Provenance: each value below was estimated by a machine-learned model emulating the named method, and none was calculated or measured. Some random noise has been added.

The surrogate HSE06 hybrid DFT result for the interstitial-to-cluster binding energy of a single Co interstitial trapped by a cluster of three N substituted next to a vacancy in diamond cubic Si (Fd-3m) (remark: all defects neutral) is 1.02 eV.
For the E<sub>b</sub> (energy released on pairing) for neutral defects of Ta on Ge's site next to Zr on Si's site in zinc-blende SiGe (F-43m, an ordered alloy), surrogate HSE06 hybrid DFT yields 2.04 eV.
The surrogate HSE06 hybrid DFT data give the binding energy (positive if they attract) (between neutral defects) for the complex formed by Ga at a substitutional site and N at a substitutional site in Si-I as 1.86 eV.
Method: surrogate HSE06 hybrid DFT; property: sequential binding energy (energy with which the preformed neutral cluster holds one further neutral interstitial); structure: a single W interstitial trapped by the TeV cluster in Si-I; value: about 3.6 eV.
